ML estimates for real and hypothetical materials (not calculations).

- CuAlCr4Se8 [F-43m]: ML-r²SCAN energy separation to the next conduction band of the same spin 0.31 eV
- Sr3Zr2VO9 [C2/m]: ML-r2SCAN+U energy separation to the next conduction band of the same spin 0.10 eV
- Rb3IrO5 [Cmcm]: ML-r²SCAN energy separation to the next conduction band of the same spin 0.01 eV
- AgIrMo2O8 [C2/c]: ML-r2SCAN+U energy separation to the next conduction band of the same spin 0.03 eV
- Fe2AuI8 [C2/m]: ML-r2SCAN+U+rVV10 energy separation to the next conduction band of the same spin 0.41 eV
- Na3Tl2CrWF12 [Fm-3m]: ML-r2SCAN+U energy separation to the next conduction band of the same spin 0.16 eV
- Tl3VF6 [C2/m]: ML-r2SCAN+U energy separation to the next conduction band of the same spin 0.92 eV
- NiRh2O4 [I41/amd]: ML-r2SCAN+U energy separation to the next conduction band of the same spin 0.05 eV
- Mn2P4O13 [C2221]: ML-r2SCAN+U energy separation to the next conduction band of the same spin 0.01 eV
- UTa4VGeO16 [P-1]: ML-r2SCAN+U energy separation to the next conduction band of the same spin 0.06 eV
- NiVMoO4 [C2/c]: ML-r2SCAN+U energy separation to the next conduction band of the same spin 0.06 eV
- Ni2TiSi2O8 [P-1]: ML-r2SCAN+U energy separation to the next conduction band of the same spin 0.03 eV
- Ce2Tm4Tl6S9O3 [Cmc21]: ML-r2SCAN+rVV10 energy separation to the next conduction band of the same spin 0.10 eV
- VCu2F5 [P-1]: ML-r2SCAN+U+rVV10 energy separation to the next conduction band of the same spin 0.37 eV
- C11H10CuGe4O5 [P-1]: ML-r2SCAN+rVV10 energy separation to the next conduction band of the same spin 0.66 eV
- AlCrF6 [R-3]: ML-r2SCAN+U energy separation to the next conduction band of the same spin 0.11 eV
- CaCuCrS3 [P21/m]: ML-r²SCAN energy separation to the next conduction band of the same spin 0.05 eV
- NdNiSnO6 [P-31c]: ML-r²SCAN energy separation to the next conduction band of the same spin 0.01 eV
- Na2RbCrBr6 [R3]: ML-r2SCAN+U+rVV10 energy separation to the next conduction band of the same spin 0.01 eV
- UTcCl6 [R-3]: ML-r2SCAN+U energy separation to the next conduction band of the same spin 0.05 eV
- Sr8Cr3RuO16 [I422]: ML-r²SCAN energy separation to the next conduction band of the same spin 0.03 eV
- ZnScNpO6 [P42nm]: ML-r2SCAN+U energy separation to the next conduction band of the same spin 0.00 eV
- Tl3OsO5 [Cmcm]: ML-r²SCAN energy separation to the next conduction band of the same spin 0.03 eV
- beta-CoB4O7: ML-r2SCAN+U energy separation to the next conduction band of the same spin 0.01 eV